According to ML-r²SCAN+rVV10, Rh(111)/PbF$_{2}$(110) (remark: this method failed a lab check) has a separation work of 0.8 J/m^2.
According to ML-r²SCAN+rVV10, Ru(0001)/rutile-type TiO$_{2}$(100) (remark: this method failed a lab check) has a separation work of 1.3 J/m^2.
According to ML-r²SCAN+rVV10, Co(0001)/Ta-ended Ta$_{2}$N(10−11) (remark: this method failed a lab check) has a separation work of 4.7 J/m^2.
According to ML-r²SCAN+rVV10, Zn(0001)/ThO$_{2}$(110) (remark: this method failed a lab check) has a separation work of 1.0 J/m^2.
According to ML-r²SCAN+rVV10, Al(001)/NiGe(011) (remark: this method failed a lab check) has a separation work of 2.1 J/m^2.
According to ML-r²SCAN+rVV10, Mg(0001)/Mo-ended Mo$_{3}$Si(001) (remark: this method failed a lab check) has a separation work of 2.4 J/m^2.
According to ML-r²SCAN+rVV10, Pb(111)/β-silicon nitride-type Si$_{3}$N$_{4}$(10−10) (remark: this method failed a lab check) has a separation work of 1.2 J/m^2.
According to ML-r²SCAN+rVV10, Ag(001)/Li$_{2}$O(110) (remark: this method failed a lab check) has a separation work of 0.8 J/m^2.
According to ML-r²SCAN+rVV10, Pt(111) on Pd2Si(0001) (Fe2P structure) (remark: this method failed a lab check) has a separation work of 3.5 J/m^2.
At the ML-r²SCAN+rVV10 level, CuAu(101)/Ti-ended Ti$_{5}$Si$_{3}$(0001) (remark: this method failed a lab check) shows a separation work of 3.2 J/m^2.
At the ML-r²SCAN+rVV10 level, Co(0001)/IrO$_{2}$(110) (remark: this method failed a lab check) shows a separation work of 2.9 J/m^2.
According to ML-r²SCAN+rVV10, Al(111)/graphite-type C(0001) (remark: this method failed a lab check) has a separation work of 0.4 J/m^2.
At the ML-r²SCAN+rVV10 level, Au(001)/LaPO$_{4}$(001) (remark: this method failed a lab check) shows a separation work of 0.6 J/m^2.
At the ML-r²SCAN+rVV10 level, Re(0001) on Ti2N(101) (anti-rutile structure) (remark: this method failed a lab check) shows a separation work of 3.7 J/m^2.
At the ML-r²SCAN+rVV10 level, In(101)/SrO-ended SrTiO$_{3}$(001) (remark: this method failed a lab check) shows a separation work of 0.6 J/m^2.
According to ML-r²SCAN+rVV10, Nb(110)/Nb$_{2}$C(01−12) (remark: this method failed a lab check) has a separation work of 4.0 J/m^2.